# Properties predicted by machine learning

When Pt8Co2Fe6V (Pmma) is calculated with ML-r²SCAN, the bandgap calculated with spin–orbit coupling (SOC) is 0.00 eV. We ran ML-r²SCAN on Zn3MgY (I-4m2) and found that its vm is 2.67 km s⁻¹.